ML-r2SCAN+rVV10 predicts that the (001) surface of orthorhombic Sr2PbS3 [No. 71] has an ionization potential of 4.6 eV.